Approximate values from a learned model for materials that may not exist (not simulated directly).

compound, space group, functional, formation energy per atom including spin-orbit coupling [eV atom⁻¹]
ZrPaO4, Imma, ML-DFT-r2SCAN, -3.69
AuPdTe, P4/nmm, ML-DFT-r2SCAN, -0.11